Surrogate-model predictions

compound  functional  remark  interfacial work of separation [J m⁻²]
orthorhombic Ag$_3$Sn(001) on a monoclinic In$_2$Ge$_2$O$_7$(111) substrate  surrogate r2SCAN+rVV10  this method failed a lab check: work of separation  1.01
hexagonal Mg(10-10) on a trirutile MgTa$_2$O$_6$(101) substrate  surrogate r2SCAN+rVV10  this method failed a lab check: work of separation  0.95
face-centered cubic Ag(100) on a cubic Pr$_2$O$_3$(100) substrate  surrogate r2SCAN+rVV10  this method failed a lab check: work of separation  0.91
Li(110) on BN(0001) (layered boron nitride structure)  surrogate r2SCAN+rVV10  this method failed its lab check  0.2